Predictions of a model fitted to DFT for real and hypothetical materials (not simulated directly)

With ML-r2SCAN+rVV10, we obtain for a cubic ZnS(100)/KLaO2(10-14) stack (remark: this method failed a lab check) a work of separation of 1.03 J m⁻².
With ML-r2SCAN meta-GGA, we obtain for the La3MoN5 (110) surface (I4/mcm, No. 140) (from the bulk band edges) a VBM depth below vacuum of 3.29 eV.